Estimates, from a fitted model

For each compound: ML-estimated melting point [kelvin]; ML-estimated Young's modulus [GPa]; ML-estimated thermal conductivity κ [W/(m K)]
BaIn2SnSe6 = 1100, 41.4, 0.52
GdAl = 1500, 95, 10.5
LiErSi2F12 = 700, 55, 1.90
Ce0.9La0.1O1.915 = 2700, 209, 8.0
EuI3 (P212121) = 810, 21.5, 0.92
Rb6Eu2ZnAs4 = 1000, 23.5, 0.83
NaH3F4 = 330, 21.2, 2.72
Rb3ZnBr5 = 790, 16.7, 0.65
Rb0.15Cs0.85Cl = 880, 22.9, 0.64
Co5Ge (P-62m) = 1400, 185, 22.9
RhB4 = 1800, 359, 30.7
PrRh2Sn = 1700, 121, 18.7
CdCs2Se4Si = 1100, 20.5, 0.55
CeGeBr = 1400, 57, 4.54
Tl3InS3 = 790, 26.6, 0.51
Hg2Li6Pt4Se9 = 1000, 43.7, 1.00